Approximate values: calculated results with some random noise added.

For the AlAs0.6875P0.3125–AlAs0.9375P0.0625 heterointerface grown on GaAs(001), the valence-band edge of AlAs0.6875P0.3125 above that of AlAs0.9375P0.0625 expected from approximate HSE06 + spin-orbit coupling is -0.04 eV.
The valence-band edge of Hg0.625Mg0.375S0.5Te0.5 above that of MgS0.5625Te0.4375 obtained with approximate HSE06 + spin-orbit coupling for the Hg0.625Mg0.375S0.5Te0.5–MgS0.5625Te0.4375 heterointerface grown on GaSb(001) is about 0.7 eV.
Applied to the K0.5Ag0.5Nb0.75Sb0.25O3–NaNb0.5Sb0.5O3 heterointerface grown on K0.5Ag0.5Nb0.75Sb0.25O3(001), approximate dielectric-dependent hybrid + spin-orbit coupling gives the valence-band edge of K0.5Ag0.5Nb0.75Sb0.25O3 above that of NaNb0.5Sb0.5O3 as about 0.51 eV.
The valence-band edge of Cd0.5Mg0.5Se0.0625Te0.9375 above that of CdTe obtained with approximate HSE06 + spin-orbit coupling for the Cd0.5Mg0.5Se0.0625Te0.9375–CdTe heterointerface grown on CdTe(001) is about -0.3 eV.
